Machine-learning estimates, not calculations

| Crystal | Method | Work per unit area to separate the interface into two free surfaces [J/m²] |
|---|---|---|
| C2/m NbSb₂(20-1)/I4₁md NbP(001) interface | ML-r²SCAN+rVV10 | 2.96 |